Estimates from a network trained on simulations for known or invented materials

amorphous Si82Al12Zn6 oxide was studied in ML-r²SCAN+rVV10 (remark: a learned potential made the glass), where its tensile modulus equals 68 GPa.

amorphous Mn65Si35 oxide was studied in ML-r²SCAN with HSE06's shift (remark: a learned potential made the glass; this method failed a lab check), where its predicted E_Tauc equals 3.82 eV.

BaNiBi3 intermetallic (space group Pmn21) was studied in ML-r²SCAN+rVV10, where its Drude plasma energy ħΩ_p equals 3.25 eV.

Within ML-r²SCAN+rVV10 with HSE06 band edges, F-43m CdTe(110) on I-43d Bi4Si3O12(110) is found to have a valence band lineup (CdTe measured from Bi4Si3O12) of 2.07 eV.